Machine-learning estimates, not calculations

| crystal | space group | system | theory | remark | result |
|---|---|---|---|---|---|
| α-quartz SiO2 | - | complex of substitutional Ga on the Si sublattice and substitutional P on the O sublattice | ML-estimated HSE06 | shallow levels aren't counted | E(+2/+1) − E_VBM 1.81 eV |
| 4H-SiC | - | Cl_C-F_C pair | estimated HSE06 | - | charge-conserving binding energy for Cl_C(-1) + F_C(0) → Cl_C–F_C(-1) 1.81 eV |
| zinc-blende ZnS | F-43m | substitutional Ca on the Zn site next to the V_Zn defect | ML-estimated HSE06 | shallow levels aren't counted | transition level for +1/0 relative to the VBM 0.17 eV |
| Al2O3 | C2/m | phosphorus hopping via vacancies, θ-phase, on O's site, paired with a vacancy of O, charge +1 | estimated r2SCAN | - | hopping barrier for long-range diffusion 2.87 eV |
| C-type Y2O3 | - | chlorine atom occupying an oxygen site paired with a V_O vacancy | ML-predicted HSE06 | shallow levels aren't counted | transition level above valence band (0/-1) 5.27 eV |
| wurtzite ZnO | - | La_Zn-Re_Zn complex | ML-HSE06 | - | binding energy with pair and constituents neutral -0.12 eV |
| tetragonal SrTiO3 | - | Fe in place of one Ti atom beside Ag in place of one Sr atom | estimated HSE06 | shallow levels aren't counted | E(-1/-2) − E_VBM 0.96 eV |
| wurtzite GaN | - | Te on N's site next to interstitial Li | ML-HSE06 | - | pair binding energy for a Fermi level at the valence band's top -0.36 eV |
| HfZrO4 | Pc | Ti atom occupying a Hf site beside Ag on the Zr site, an ordered alloy | surrogate HSE06 | - | binding energy (Fermi level at the conduction band's bottom) -0.7 eV |
| monoclinic ZrO2 | - | substitutional Sc on the Zr site with Zn occupying one Zr site as its nearest neighbour | ML-estimated HSE06 | shallow levels aren't counted | ε(-1/-3) referenced to the valence band edge 1.59 eV |
| HfO2 | P21/c | O-site Te with an adjacent O vacancy with charge +2, monoclinic | ML-r2SCAN | - | long-range migration barrier 2.96 eV |
| zinc-blende GaAs | F-43m | aluminum atom occupying a gallium site next to substitutional arsenic on the gallium sublattice | ML-HSE06 | - | Fermi-level-dependent binding energy at the conduction band's bottom 0.08 eV |
| wurtzite AlN | - | Ga on Al's site next to interstitial Li | estimated HSE06 | shallow levels aren't counted | (+1/-1) level measured from the valence band maximum 5.27 eV |
| rhombohedral LaAlO3 | - | Mn(i) in charge state +3 | estimated r2SCAN | - | rate-limiting migration barrier 1.49 eV |
| diamond cubic Si | Fd-3m | complex of Zn occupying one Si site and Pd occupying one Si site at nearest-neighbour separation | surrogate HSE06 | - | binding energy, neutral complex from neutral partners 1.97 eV |
| diamond-cubic Ge | Fd-3m | Ga_Ge substitutional defect with substitutional Te on the Ge site as its nearest neighbour | estimated HSE06 | - | binding energy (positive if they attract) (Fermi level at the conduction band's bottom) 0.83 eV |
| β-Si3N4 | - | Be on Si's site next to interstitial Mn | ML-predicted HSE06 | - | binding energy evaluated at the valence band's top 2.93 eV |
| gallium antimonide | - | hafnium replacing gallium complexed with interstitial vanadium | ML-hybrid DFT (HSE06) | - | binding energy of the complex for Hf_Ga• + vanadiumᵢ• ⇌ (Hf_Ga-vanadiumᵢ)•• (positive = bound) -0.03 eV |
| InGaZnO4 | P2/m | P on In's site next to W on Zn's site, an ordered alloy | ML-estimated HSE06 | - | binding energy evaluated at the valence band's top -1.36 eV |
| wurtzite BeO | - | nearest-neighbor pair of Y at a Be site and F replacing an O atom | ML-HSE06 | shallow levels aren't counted | transition level above valence band (+2/0) 6.03 eV |
| bixbyite Sc2O3 | - | single Y atom replacing Sc and P occupying one Sc site on neighbouring sites | surrogate HSE06 | - | pair binding energy (P_Sc(0) + Y_Sc(0) → P_Sc–Y_Sc(0)) 0.38 eV |
| In2O3 | Ia-3 | Ga_In-V_In pair [-3], bixbyite | ML-estimated HSE06 | - | migration barrier 2.16 eV |
| cubic BN | - | Si replacing a N atom paired with substitutional Ti on the B sublattice | ML-predicted HSE06 | - | binding energy (positive if they attract) (between neutral defects) 2.9 eV |
| zinc-blende InP | - | +1 state of Cl_P + V_P complex | ML-HSE06 | - | long-range migration barrier 2.25 eV |
| ZnSe | F-43m | substitutional As on the Se sublattice diffusing with a Se vacancy in charge state +1, zinc-blende | ML-HSE06 | - | kinetic barrier to long-range diffusion 1.69 eV |
| 2H-WSe2 | - | Sc in place of one W atom paired with a V_W vacancy | ML-predicted HSE06 | - | reaction energy gain for Sc_W(-2) + v_W(-1) → Sc_W–v_W(-3) 0.4 eV |
| GeO2 | - | As_i in the +5 charge state, α-quartz | surrogate HSE06 | - | kinetic barrier to long-range diffusion 1.52 eV |
| A-type La2O3 | - | substitutional Sn on the La site next to Ge at a site normally held by La | ML-estimated HSE06 | - | binding energy (positive if they attract) (Ge_La(-3) + Sn_La(-1) → Ge_La–Sn_La(-4)) 0.23 eV |
| zinc-blende AlAs | F-43m | interstitial Li atom and the K_Al substitutional defect side by side | surrogate HSE06 | - | binding energy (positive if they attract) (K_Al(0) + Li_i(+1) → K_Al–Li_i(+1)) 0.5 eV |